Machine-learning estimates, not calculations

Q: What does ML-predicted HSE give for Mn on Al's site next to a vacancy of N in wurtzite AlN in P63mc (remark: shallow levels aren't counted)?
A: The double donor level (2+/+) below Ec is 4.45 eV.

Q: What does ML-estimated HSE give for Mo on Ga's site next to interstitial H in zinc-blende GaP in F-43m (remark: shallow levels aren't counted)?
A: The double acceptor level (−/2−) below Ec is 0.07 eV.

Q: What does estimated HSE give for antimony substituting for calcium paired with scandium substituting for calcium in alpha-CaF₂ (remark: shallow levels aren't counted)?
A: The transition level (3−/4−) below Ec is 0.14 eV.

Q: What does ML-HSE give for niobium substituting for silicon paired with sulfur substituting for oxygen in α-quartz SiO₂ (remark: shallow levels aren't counted)?
A: The double donor level (2+/+) below Ec is 7.19 eV.

Q: What does estimated HSE give for substitutional zinc paired with potassium at an interstitial site in c-Si (remark: shallow levels aren't counted)?
A: The acceptor level (0/−) below Ec is 0.81 eV.

Q: What does ML-estimated HSE give for lutetium substituting for carbon paired with a carbon interstitial in 4H-SiC in P6₃mc (remark: shallow levels aren't counted)?
A: The transition level (4+/3+) below Ec is 3.06 eV.

Q: What does surrogate HSE give for boron substituting for molybdenum paired with boron substituting for molybdenum in 2H-MoS₂ (remark: shallow levels aren't counted)?
A: The triple acceptor level (2−/3−) below Ec is 0.36 eV.

Q: What does ML-HSE give for Ba on Hf's site next to Zr on Hf's site in HfO2 in Pca21 (remark: shallow levels aren't counted)?
A: The donor ionization energy (+/0) is 5.35 eV.

Task: estimate the ML-estimated HSE result for silicon substituting for oxygen paired with sodium at an interstitial site in monoclinic ZnGaInO₄ in P2/m (ordered arrangement of the alloy atoms) (remark: shallow levels aren't counted).
Answer: donor ionization energy (+/0) 0.79 eV

Task: estimate the estimated HSE result for carbon at an interstitial site paired with sodium at an interstitial site in alpha-Al₂O₃ (remark: shallow levels aren't counted).
Answer: transition level (−/3−) below Ec 0.09 eV

Task: estimate the estimated HSE result for gallium substituting for zirconium paired with a zirconium interstitial in baddeleyite (ZrO₂) (remark: shallow levels aren't counted).
Answer: double donor level (2+/+) below Ec 1.76 eV

Task: estimate the estimated HSE result for tin substituting for cerium paired with copper at an interstitial site in ceria (CeO₂) in Fm3̄m (remark: shallow levels aren't counted).
Answer: triple donor level (3+/2+) below Ec 3.05 eV

Task: estimate the ML-predicted HSE result for chlorine substituting for oxygen paired with zinc substituting for indium in c-In₂O₃ (remark: shallow levels aren't counted).
Answer: donor ionization energy (+/0) 2.21 eV

Task: estimate the ML-HSE result for sulfur substituting for oxygen paired with titanium substituting for beryllium in α-BeO (remark: shallow levels aren't counted).
Answer: transition level (0/2−) below Ec 1.15 eV

Q: What does ML-predicted HSE give for hydrogen at an interstitial site paired with nitrogen at an interstitial site in A-type La₂O₃ (remark: shallow levels aren't counted)?
A: The transition level (2+/0) below Ec is 3.06 eV.

Task: estimate the ML-predicted HSE result for fluorine substituting for nitrogen paired with titanium substituting for gallium in wurtzite GaN (remark: shallow levels aren't counted).
Answer: donor ionization energy (+/0) 0.42 eV